Estimates, from a fitted model

# ML-estimated thermal conductivity λ [W/(m K)]; ML-estimated modulus of rigidity [GPa]; ML-estimated coefficient of linear thermal expansion [10⁻⁶ K⁻¹]
MoS2.55Se0.45 5.6, 20.6, 13.8
As₂MgSn 5.6, 23.6, 4.8
K3SbS3 1.06, 9.1, 28.8
Nb0.9Ru0.1NiGe 5.7, 81, 10.6
CrCoO2 10.1, 75, 8.6
CoGeTe3 1.60, 17.8, 14.3
AsCeOS₂ 1.03, 27.8, 14.0
Cs₂Pt₃Se₁.₆S₂.₄ 1.47, 8.7, 25.1
CoF₄Pd 4.01, 29.1, 10.6
LuMg₃N₄P₃Sn₃ 3.06, 48.2, 7.6
ZrH₅C₅Cl₃ (P1̄) 2.13, 5.9, 26.7
Ca₁.₀₀₄Mg₀.₉₈₂Fe₀.₀₁₁Mn₀.₀₀₃C₁.₈Te₀.₂O₆ 4.03, 44.8, 13.5
RuSbZr 9.3, 60, 8.7
EuLiO₈W₂ 3.34, 47.3, 9.7
Re3S4Cl 2.32, 19.4, 17.4
In₁.₉₆Ni₃.₁Hf₀.₁₇₇Se₁.₀₀₃S₀.₇₂ 10.0, 37.6, 16.0
Na3VSe4 0.84, 7.3, 31.5
CaP₂Pt₂ 22.9, 40.3, 13.7
Na0.37Li0.63MnBi 2.84, 19.3, 20.8
Ag₃Bi₆CsTe₁₁ 0.54, 16.0, 19.8
Na2ZrMoO6 2.50, 57, 14.4
Tm3Ga5O12 7.0, 90, 7.9
Ho₂Na₂S₂Se₄Si 0.93, 18.0, 15.0
CaGa₂O₁₉Si₃Sr₉ 1.47, 49.8, 11.1
Er₂La₇O₂₄Sr₈Ta 1.30, 53, 10.1
Hf₂O₇Sm₂ 1.96, 94, 8.4
AgGaO 9.2, 34.0, 15.4
Si₀.₉Ge₀.₁C 125, 188, 2.6
Eu2In2Lu2Si6O21 4.34, 63, 3.3
Cl₂LaO₅TbY₂ 1.78, 45.7, 11.8
Zn₀.₆₁Mg₀.₃₉S (P6₃mc) 5.5, 26.0, 6.3
Ag₄CuNaTe₃ 0.229, 11.7, 25.7